## LaSc4Rh5 (P4/mmm, tetragonal)
ML-DFT (r2SCAN) results
spectral reflectance R(λ) at 633 nm: 55 %

## Pb(001) in contact with ScPO4(100)
ML-r²SCAN+rVV10 results
remark: this method failed a lab check
Young–Dupré contact angle: 104 degrees

## HfNbNi2 (C2/m, monoclinic)
ML-DFT (r2SCAN) results
CIELAB lightness L*: 79

## TiCu3Si3 (P-1, triclinic)
ML-DFT (r2SCAN) results
spectral reflectance R(λ) at 450 nm: 53 %